Predictions of a model fitted to DFT for materials that may not exist (not simulated directly)

According to ML-r2SCAN, Ag$_{3}$Sn$_{2}$Ge$_{3}$P$_{6}$ (#217) has an electronic contribution to the dielectric constant of 21.6.